Approximate values: calculated results with some random noise added.

The approximate HSE06 binding energy (positive if they attract) (between neutral defects) for a substitutional N impurity at the O site adjacent to F in an interstitial position in monoclinic zirconium(IV) oxide (remark: N_O–F_i(0) can rearrange into a lower defect; N_O–F_i can rearrange into a lower defect; the host may rearrange around F_i(0); F_i can rearrange into a lower defect) is 2.6 eV.
The entry for a substitutional P impurity at the Si site in β-trisilicon tetranitride records the approximate HSE06 metastable transition level above valence band (+1/0) as 4.50 eV.
The approximate HSE06 data give the partition energy (inside GaAs less inside Ge) for interstitial H at the GaAs/Ge(001) interface (areal density 1.55 × 10¹⁴ cm⁻²) (remark: another sort of site lies lower) as about 0.29 eV.
Estimated binding energy (positive if they attract) (between neutral defects) for a substitutional C atom adjacent to Co in an interstitial position in elemental silicon-I (approximate HSE06): -0.11 eV.
The approximate r2SCAN+rVV10 with HSE06 band edges data give the valence offset (film less substrate) for I4/mmm K2HgO2(001) on Pnma SrCaSi(001) as about -2.97 eV.
Our approximate HSE06 estimate of the migration barrier (within the (0 0 1) plane) for vacancy-mediated Al diffusion on the La sublattice in hexagonal lanthanum sesquioxide (q = -3) (remark: The lowest form's or the saddle's largest moves, in the smaller cell and then in HSE06, add up to over 0.8 Å, so HSE06's value is less sure) is about 1.42 eV.
Approximate HSE06+SOC | Si0.875Ge0.125/Si0.96875Sn0.03125 on Si(110) | hole barrier from the first layer into the second | -0.1 eV
